Approximate values from a learned model for real and hypothetical materials (not first-principles results).

We ran ML-DFT (r2SCAN) on cubic KPtBi (space group P213) and found that its cohesive energy E_c including the spin-orbit interaction is 2.96 eV per atom. When monoclinic Rb2KHfTeF5 (space group P21) is calculated with ML-DFT (r2SCAN), the cohesive energy E_c including the spin-orbit interaction is 4.57 eV per atom. When Pd4Ru4V (space group I4/mmm) is calculated with ML-DFT (r2SCAN), the cohesive energy E_c including the spin-orbit interaction is 5.05 eV per atom. When orthorhombic CoIrMg6 (space group Pmm2) is calculated with ML-DFT (r2SCAN), the cohesive energy E_c including the spin-orbit interaction is 2.73 eV per atom.